Surrogate-model predictions (not simulated directly):

1. Mg₂NBr (R3̄m): ML-r2SCAN + SOC linear-in-k valence-band spin-splitting parameter 0.000 eV Å